{"formula": "BaMgO2", "sg": "Cmcm", "case": "H interstitial defect (H_{i}), in the growth environment that most promotes this defect", "xc": "ML-r2SCAN with HSE06 band edges", "remark": "further charges may be stable", "formation energy ΔE_f with the Fermi level at the center of the bandgap [eV]": 0.79}
{"formula": "Pd4SrF10", "sg": "I4/m", "xc": "ML-r2SCAN meta-GGA", "high-frequency relative permittivity": 3.47}
{"formula": "(110)-oriented K3YAc2O6 surface", "sg": "C2/m", "case": "from the bulk band edges", "xc": "ML-r2SCAN+U", "ionization potential [eV]": 3.54}
{"formula": "I-4 Ni3P(110) on F-43m CdS(110)", "xc": "ML-r2SCAN+rVV10 with HSE06 band edges", "remark": "this method failed a lab check", "electron Schottky barrier [eV]": 0.30}
{"formula": "BiScO3", "sg": "C2/c", "case": "N substituting for O (N_{O})", "xc": "ML-r2SCAN with HSE06 band edges", "remark": "further charges may be stable", "(0/-) acceptor level above the valence band [eV]": 1.49}
{"formula": "BaSr2Nb2O8", "sg": "R-3m", "xc": "ML-r2SCAN meta-GGA", "hole eff. mass [m_0]": 3.4}
{"formula": "LaGe on InAlAs2(001)", "xc": "ML-r2SCAN with HSE06 band edges", "remark": "this method failed a lab check", "electron Schottky barrier [eV]": 0.17}
{"formula": "In(101) bonded to ZnAl2O4(001)", "xc": "ML-r2SCAN+rVV10 with HSE06 band edges", "electron Schottky barrier [eV]": 2.18}
{"formula": "WP2(010) [Cmc2_1] on an YF3(111) [Pnma] substrate", "xc": "ML-r2SCAN+rVV10", "remark": "this method failed a lab check", "W_sep [J m-2]": 0.46}
{"formula": "Nb2IrAl3", "sg": "P6_3/mmc", "xc": "ML-r2SCAN meta-GGA", "mean linear CTE at 300 K [×10⁻⁶ K⁻¹]": 7.3}
{"formula": "CuAl2(110) [I4/mcm] on an AlInP2(001) [P-4m2] [zincblende (100)] substrate", "xc": "ML-r2SCAN+rVV10", "remark": "this method failed a lab check", "W_sep [J m-2]": 1.40}
{"formula": "Te10H14MgN4O8", "sg": "P-1", "xc": "ML-HSE06 hybrid DFT", "predicted bandgap energy [eV]": 2.83}
{"formula": "Co5PdBi3As3", "sg": "R3", "xc": "ML-r2SCAN meta-GGA", "shear modulus [GPa]": 50}
{"formula": "monolayer WSSe (Se side down) on Ti2CCl2", "xc": "ML-r2SCAN+rVV10", "unrelaxed work of adhesion [J m-2]": 0.29}
{"formula": "Sc3FeIn2Al3", "sg": "P-62m", "xc": "ML-r2SCAN meta-GGA", "predicted bandgap energy [eV]": 0.00}
{"formula": "(0001)-oriented MgHBr surface", "sg": "R-3m", "case": "from the bulk band edges", "xc": "ML-r2SCAN+rVV10", "ionization potential [eV]": 6.88}
{"formula": "Nb4Fe3", "sg": "Cm", "xc": "ML-r2SCAN+rVV10, quasi-harmonic to first order", "r²SCAN orientation-averaged coefficient of linear thermal expansion at 300 K [×10⁻⁶ K⁻¹]": 7.0}
{"formula": "Y2Cd3BiCl3O6", "sg": "P4mm", "xc": "ML-r2SCAN+D4", "predicted bandgap energy [eV]": 2.07}
{"formula": "monoclinic ZrMo2O8", "sg": "C2/c", "case": "vacant Zr site (Va_{Zr})", "xc": "ML-r2SCAN with HSE06 band edges", "remark": "further charges may be stable", "(0/-) acceptor level above the valence band [eV]": 1.82}
{"formula": "CaLu4Al6O16", "sg": "C2/m", "xc": "ML-r2SCAN meta-GGA", "r2SCAN-calculated ε_inf": 3.27}
{"formula": "Bi4Mo3Se3S13", "sg": "P2_1/m", "xc": "ML-HSE06, on the structure from r2SCAN+rVV10", "ion-clamped dielectric constant from the HSE06 hybrid functional": 9.6}
{"formula": "KNO3(11-20) [R3m]/InGaZnO4(11-20) [R3m] stack", "xc": "ML-r2SCAN+rVV10 with HSE06 band edges", "VBO (film relative to the substrate) [eV]": -1.29}
{"formula": "(11-1)-oriented ordered CuCd0.5Zn0.5S2 surface", "sg": "P-1", "xc": "ML-r2SCAN+rVV10", "surface energy per unit area [J m-2]": 0.58}
{"formula": "Mg6Pu3O10S2", "sg": "P21/c", "case": "(100) surface", "xc": "ML-r2SCAN meta-GGA", "ionization potential [eV]": 5.18}